Approximate values from a learned model for real and hypothetical materials (not simulated directly):

Y3AlTe6 [Cmc21] by ML-DFT (r2SCAN) → cohesive energy of the solid 4.31 eV/atom
La4Sc8Ni3Pt6 [P21/c] by ML-DFT (r2SCAN) → cohesive energy of the solid 5.50 eV/atom